The following values are all machine-learning estimates of the named functional's results, rather than calculations or measurements. Some random noise has been added.

As for F at an interstitial site where NiSi (MnP type) meets Ge(110) (remark: an idealized interface), the segregation energy per dopant atom with ML-r2SCAN comes out at -0.7 eV.
We report the ML-r2SCAN segregation energy (best interface site versus semiconductor bulk, negative values favour pile-up) for the Hf interstitial at the plane of contact between PtGe (MnP type) and Si(001) (remark: an idealized interface) as about -3.04 eV.
For the binding energy (neutral pair relative to its separate neutral parts, positive if bound) of the first-neighbour pair formed by interstitial Ta and substitutional Ru on the Si site in SiGe (F-43m), ML-HSE06 yields 1.53 eV.
The ML-HSE06 data give the defect-defect binding energy for In substituting for Ge and one Zn atom in an interstitial position on neighbouring sites in SiGe, ordered as zinc blende (the real alloy is random) (remark: all defects neutral) as 1.6 eV.
For the association energy (energy released on pairing, with all species neutral) of the H_Se substitutional defect and N at an interstitial site side by side in WSe2 (P63/mmc), ML-HSE06 yields 3.4 eV.
Estimated relaxed work of separation (impurity left on the energetically preferred surface) for the Cd(0001)/MnP-type NiGe(111) interface with an amount of N equivalent to 1/3 ML (remark: this method has passed no lab check, and failed one on pairs that react) (ML-r2SCAN+rVV10): 1.1 J/m2.
Using ML-r2SCAN, we find that the work of separation (relaxed separated slabs minus the joined interface, per unit area, with the impurity on its preferred side) for Sb(0001) bonded to Mo-ended cubic perovskite-type SrMoO3(001) with 8.8 atoms/nm² of S in between (remark: not checked against measurements) is 0.1 J/m2.
For one Zn atom in place of a host Si atom in the interfacial region of amorphous Al0.5Ca0.5O0.91N0.23/Si3Ge(001) (remark: an idealized interface; a learned potential made the glass), the interface segregation energy (lowest-energy interface site minus semiconductor bulk site) at the ML-r2SCAN level of theory is about -0.87 eV.
We consider the Ca(001)-on-WC-ended ζ-Fe2N-type W2C(110) interface carrying 1.3e15 atoms/cm² of Al (remark: not checked against measurements), for which the ML-r2SCAN relaxed work of separation is 1.9 J/m².
For reference, the ML-HSE06 defect-defect binding energy for the nearest-neighbour configuration of an extra Ag atom between lattice sites and one Ti atom in an interstitial position in zinc-blende ZnS (remark: all defects neutral) is 0.6 eV.
Estimated interfacial work of separation (both surfaces relaxed, impurity retained by the one that binds it more strongly) for a layer of CuPd(110) on a substrate of La2SiO5(-101) (X1 oxyorthosilicate structure) with 0.17 ML of Mn sandwiched between them (remark: this method failed a lab check: a work of adhesion's change between two substrates) (ML-r2SCAN+rVV10): 1.5 J/m².
Applied to the nearest-neighbour pair of a single Ta interstitial and an interstitial Al atom in orthorhombic Si2N2O, ML-HSE06 gives the binding energy (energy released when two neutral defects form a neutral pair) as about 2.89 eV.
The ML-r2SCAN value of the interface segregation energy for a single vanadium interstitial in the interfacial region of Ca/Si(110) (remark: an idealized interface) is about -2.3 eV.
The short answer is that the ML-HSE06 pair binding energy (neutral charge states, negative if unbound) for a single Ta interstitial paired with a single As atom replacing N at nearest-neighbour distance in bulk hexagonal BN is about 0.7 eV.
